Task: estimate the ML-r2SCAN result for Ni2In3 on GaSb(110).
Answer: specific interface energy γi 0.75 J/m2

Task: estimate the ML-PBEsol result for CsTi₅As₂AuO₂ (space group I4/mcm, #140).
Answer: ρ(300 K) 74 μΩ·cm

Q: What does ML-r2SCAN+D3 give for amorphous Ge51Si13S36 (remark: a learned potential made the glass)?
A: The E_form is -0.16 eV/atom.

Q: What does ML-r2SCAN+rVV10 give for a-Ta₀.₅₄Hf₀.₂₆W₀.₂O₁.₈₈₉N₀.₃₈₇ (remark: a learned potential made the glass)?
A: The E_form is -2.72 eV/atom.

Task: estimate the ML-r2SCAN+rVV10 with HSE06 band edges result for Sn(100) on LaOBr(001) (matlockite structure).
Answer: φBn 1.50 eV

Q: What does ML-r2SCAN give for Mn2RhIr9 (space group P4/mmm)?
A: The predicted band-gap energy is 0.00 eV.

Q: What does ML-r2SCAN give for MoTi₂N₄ (space group Cm, #8)?
A: The predicted band-gap energy is 0.00 eV.

Q: What does ML-r2SCAN+rVV10 give for monolayer α-In₂Se₃ (tetrahedral In down)/Td-WTe₂?
A: The Wad (unrelaxed) is 0.24 J/m2.

Task: estimate the ML-r2SCAN+rVV10 with HSE06 band edges result for hexagonal MoS₂(0001) contacted by Zr(101̄1) (remark: this method failed a lab check).
Answer: φBn 0.68 eV

Task: estimate the ML model of a learned potential result for a-Al₂₃Se₈As₆₉.
Answer: ρ_mass 4.19 g cm⁻³

Q: What does ML-r2SCAN+rVV10 give for Fm-3m CsH(100) on P42/nmc ZrO2(001) (remark: this method failed a lab check)?
A: The W_sep is 0.40 J/m2.

Q: What does ML-r2SCAN with HSE06 band edges give for the Mg_Al defect in ordered Ga₀.₂₅Al₀.₇₅N (space group Pmn2₁, #31) (remark: further charges may be stable)?
A: The acceptor ionization energy (0/-1) is 0.87 eV.

Task: estimate the ML-HSE06 result for NiKAsO₄ (space group R3̄, #148).
Answer: high-frequency dielectric constant 2.91

Task: estimate the ML-HSE06 result for amorphous Si54Al25La21 oxynitride with 15% N (remark: a learned potential made the glass).
Answer: predicted E_gap (incl. tail states) 4.69 eV

Task: estimate the ML-r2SCAN+rVV10 result for GaCuSrCa (space group R3m, #160).
Answer: shear modulus 8.9 GPa

Q: What does ML-r2SCAN give for Ru₄YLaSi₄ (space group P4/mmm, #123)?
A: The bulk elastic modulus is 142 GPa.

Task: estimate the ML-r2SCAN result for Ru₂V₂Ge (space group R3̄m, #166).
Answer: shear modulus 114 GPa

Q: What does an ML model of a dielectric-dependent hybrid+SOC give for the junction between La₀.₅Bi₀.₅Al₀.₂₅Sc₀.₇₅O₃ and NaTaO₃, strained to SrGeO₃ (001) (remark: this method failed a lab check)?
A: The conduction band offset (NaTaO₃ relative to La₀.₅Bi₀.₅Al₀.₂₅Sc₀.₇₅O₃) is -0.38 eV.

Task: estimate the ML-r2SCAN+rVV10 result for Rh(001) on Nb2C(01−11) (anti-CdI2 structure) (remark: this method failed a lab check).
Answer: W_sep 5.03 J/m2

Q: What does ML-r2SCAN+rVV10 give for Sn(100)/spinel-structured MgGa₂O₄(001) (remark: this method failed a lab check)?
A: The W_sep is 0.46 J/m2.

Task: estimate the ML-r2SCAN result for amorphous 53ZrO₂-34.6HfO₂-8.1Lu₂O₃-4.3TiO₂ (mol%) (remark: a learned potential made the glass).
Answer: ε(0) 21.0

Task: estimate the ML-r2SCAN result for Mg₂₈SeS₃Cl₄₈ (space group P1, #1).
Answer: hole mass 10.8 m_e

Q: What does ML-r2SCAN give for the ZrRuSi/GaN(0001̄) contact?
A: The specific interface energy γi is 0.31 J/m2.

Task: estimate the ML-HSE06 result for K₂HoCrO₈P (space group Ibca, #73) (remark: 4f levels left out).
Answer: predicted band-gap energy 4.31 eV